1. cubic ZrP2O7 (Pa-3), (100) facet, from the bulk band edges: ML-r2SCAN ionization energy 9.86 eV
2. tetragonal InGe2TaO8 (I-4m2): ML-r2SCAN mean lattice thermal conductivity with one isotope of each element at 300 K by the Boltzmann equation in r2SCAN 9.8 W/(m K)
3. rhombohedral Ta6TiNbB16 (R-3m): ML-r2SCAN plasma frequency 6.56 eV
4. junction between NaNbO3 and YLuO3 grown on PbSnO3(001): an ML model of a dielectric-dependent hybrid with spin–orbit coupling (remark: this method failed a lab check) electron barrier from the first layer into the second 3.50 eV
5. ScNiSi/SiGe(110) Schottky junction: ML-r2SCAN interface energy 0.78 J/m²
6. I4/mmm TaNi2(001) on P4/mmm TaRu(101): ML-r2SCAN+rVV10 (remark: this method failed a lab check) work of separation 5.03 J/m²
7. tetragonal Sc2PC2 (I4/mmm), (110) facet: ML-RPBE adsorption energy of OOH by RPBE 2.62 eV
8. orthorhombic SrAg2Sn2 (Ibam): ML-r2SCAN formation energy -0.32 eV/atom
9. monoclinic Ba9SiGe2O15 (Pc), Ba vacancy hopping, ion charge: 2, path: the easiest: ML-r2SCAN on a learned potential's paths migration barrier 1.20 eV
10. amorphous Hf63Mg37 oxynitride with 40% N: ML-r2SCAN with HSE06's shift (remark: a learned potential made the glass; this method failed a lab check) estimated Tauc gap 3.58 eV
11. melt-quenched amorphous Si₀.₄₆Ta₀.₂₇Nb₀.₁₉Ti₀.₀₈O₁.₅₄N₀.₄₆: ML-r2SCAN (remark: a learned potential made the glass) estimated gap with tail states 2.32 eV
12. AlVPo4 (C2/m): ML-r2SCAN+rVV10 estimated band gap 0.00 eV
13. monoclinic Ac3YMgFeO9 (C2/c): ML-HSE06 estimated band gap 2.50 eV
14. tetragonal ZrFe2Ni9 (P4/mmm): ML-HSE06 estimated band gap 0.00 eV
15. orthorhombic Ag2GeTe3 (Cmc21): ML-r2SCAN+rVV10 (remark: without LO-TO splitting) highest zone-center phonon frequency 232 cm-1
16. Sc3Co4Si4 (Immm), (121) surface: an ML model of the study of adsorption in HSE06+D4 (starting from r2SCAN's structures) adsorption energy of CO by HSE06+D4 -2.55 eV
17. amorphous Nb-La-O (cation ratio Nb:La = 96:4): ML-r2SCAN+rVV10 (remark: a learned potential made the glass) density 4.24 g/cm³
18. amorphous In63Nb37 oxide: ML-r2SCAN+rVV10 (remark: a learned potential made the glass) density 6.03 g/cm³
19. triclinic NbAsO5 (P-1), neutral As vacancy, As-rich: ML-r2SCAN formation energy 9.11 eV
20. tetragonal TlInSe2 (I4/mcm), (110) facet: ML-r2SCAN adsorption energy of C by r2SCAN 4.80 eV
21. tetragonal AcOS (P4mm): ML-HSE06 estimated band gap 2.86 eV
22. 1L-GaS/Y(10-10): ML-r2SCAN+rVV10 unrelaxed work of separation 6.24 J/m²
23. Rh12Pd17 (I-43m), (100) surface: ML-r2SCAN work function 4.83 eV
24. P21/m TaSe3(001) on I-42d SiO2(110): ML-r2SCAN+rVV10 with HSE06 band edges (remark: this method failed a lab check) electron barrier 3.41 eV